Estimated by a model fitted to DFT

crystal; functional; remark; ideal work of separation [J m⁻²]
Pm-3m FeNi3(110) on R-3 MgTiO3(0001); ML-r2SCAN+rVV10; this method failed a lab check: work of separation; 1.59
film of strontium (001) on litharge-type lead(II) oxide (001); ML-r2SCAN+rVV10; this method failed a lab check: a work of adhesion's change between two substrates; 0.4